# Neural-network predictions for real and hypothetical materials (not first-principles results)

[ML-r2SCAN with HSE06 band edges] Zn₂SiO₄ (Pnma), H interstitial defect, in the growth limit that most favours this defect (remark: further charges may be stable): formation energy with Fermi level in mid gap = 0.4 eV
[ML-r2SCAN with HSE06 band edges] Sc₃YO₆ (R3̄), Sc-site vacancy, in the growth limit that most favours this defect (remark: further charges may be stable): formation energy with Fermi level in mid gap = 1.5 eV
[an ML model of the study of a defect (r2SCAN, against HSE06's band edges)] Ac₂AlTiO₅N (I4mm), Au interstitial defect (remark: further charges may be stable): defect's formation energy in mid-gap, under the growth that favours it = 8.0 eV
[ML-r2SCAN+rVV10 with HSE06 band edges] Ga₂TeS₂ (I4₁md), N-for-S substitution, in the growth limit that most favours this defect (remark: further charges may be stable): formation energy with Fermi level in mid gap = 1.6 eV
[an ML model of the study of a defect (r2SCAN+rVV10, against HSE06's band edges)] Bi₂MgS₄ (Fd3̄m), Ag interstitial defect (remark: further charges may be stable): defect's formation energy in mid-gap, under the growth that favours it = 0.5 eV
[an ML model of the study of a defect (r2SCAN+rVV10, against HSE06's band edges, with one trapped carrier's self-interaction removed)] ordered CdTe₀.₂₅Se₀.₇₅ (Pmm2), O-for-Te substitution (remark: further charges may be stable): defect's formation energy in mid-gap, under the growth that favours it = 1.0 eV
[ML-r2SCAN+rVV10 with HSE06 band edges] Mg₂BeSn₃Sb₃As₃ (I2₁2₁2₁), Ge-for-As substitution, in the growth limit that most favours this defect (remark: further charges may be stable): formation energy with Fermi level in mid gap = 0.6 eV
[ML-r2SCAN with HSE06 band edges] ZnBe₃Se₄ (P4̄3m), Li-for-Be substitution, in the growth limit that most favours this defect (remark: further charges may be stable): formation energy with Fermi level in mid gap = -0.3 eV
[ML-r2SCAN with HSE06 band edges] 1:2 ordered perovskite Ba₃MgNb₂O₉, vanadium-for-Nb substitution, in the growth limit that most favours this defect (remark: further charges may be stable): formation energy with Fermi level in mid gap = 0.4 eV
[ML-r2SCAN with HSE06 band edges] Rb₅AlS₄ (Pbca), Rb-site vacancy, in the growth limit that most favours this defect (remark: further charges may be stable): formation energy with Fermi level in mid gap = 0.2 eV
[ML-r2SCAN with HSE06 band edges] MgBe₇Ge₈As₄P₁₂ (P1), C-for-As substitution, in the growth limit that most favours this defect (remark: further charges may be stable): formation energy with Fermi level in mid gap = 1.8 eV
[ML-r2SCAN with HSE06 band edges] K₃Na₂ReO₆ (C2/m), Mg-for-Re substitution, in the growth limit that most favours this defect (remark: further charges may be stable): formation energy with Fermi level in mid gap = 3.4 eV
[ML-r2SCAN with HSE06 band edges] Ca₂V₂O₇ (C2/m), H interstitial defect, in the growth limit that most favours this defect (remark: further charges may be stable): formation energy with Fermi level in mid gap = 0.1 eV
[ML-r2SCAN+rVV10 with HSE06 band edges] WMoSe₂S₂ (P6̄m2), Ta-for-W substitution, in the growth limit that most favours this defect (remark: further charges may be stable): formation energy with Fermi level in mid gap = -0.4 eV
[an ML model of the study of a defect (r2SCAN+rVV10, against HSE06's band edges)] ordered InP₀.₂₅As₀.₇₅ (P4̄3m), F interstitial defect (remark: further charges may be stable): defect's formation energy in mid-gap, under the growth that favours it = 0.9 eV
[ML-r2SCAN with HSE06 band edges] ZnGeP₂ (I4̄2d), Al-for-Ge substitution, in the growth limit that most favours this defect (remark: further charges may be stable): formation energy with Fermi level in mid gap = -0.2 eV
[ML-r2SCAN with HSE06 band edges] Pb₇In₁₆ZrO₄₀ (Fmm2), O-site vacancy, in the growth limit that most favours this defect (remark: further charges may be stable): formation energy with Fermi level in mid gap = -0.7 eV
[an ML model of the study of a defect (r2SCAN, against HSE06's band edges)] Na₄Zn₃(AsO₄)₃Cl (P4̄3n), H interstitial defect (remark: further charges may be stable): defect's formation energy in mid-gap, under the growth that favours it = 0.5 eV
[an ML model of the study of a defect (r2SCAN+rVV10, against HSE06's band edges, with one trapped carrier's self-interaction removed)] BeIn₂Ga₂Se₄S₂ (P1), Sn-for-In substitution (remark: further charges may be stable): defect's formation energy in mid-gap, under the growth that favours it = 0.7 eV
[ML-r2SCAN with HSE06 band edges] LiBa₂ReN₄ (P2₁/m), Li-site vacancy, in the growth limit that most favours this defect (remark: further charges may be stable): formation energy with Fermi level in mid gap = 1.1 eV
[ML-r2SCAN+rVV10 with HSE06 band edges] Mg₃P₂ (P4₂/nmc), Mg antisite on the P site, in the growth limit that most favours this defect (remark: further charges may be stable): formation energy with Fermi level in mid gap = 1.8 eV
[an ML model of the study of a defect (r2SCAN, against HSE06's band edges)] Ba4Sc6O13 (Iba2), interstitial Mg (remark: further charges may be stable): defect's formation energy in mid-gap, under the growth that favours it = -0.5 eV
[ML-r2SCAN with HSE06 band edges] ordered ZnSe₀.₅S₀.₅ (R3m), Cr-for-Zn substitution, in the growth limit that most favours this defect (remark: further charges may be stable): formation energy with Fermi level in mid gap = 0.9 eV
[ML-r2SCAN with HSE06 band edges] GdYVH₃O₄ (P4̄m2), interstitial Gd, in the growth limit that most favours this defect (remark: further charges may be stable): formation energy with Fermi level in mid gap = 4.7 eV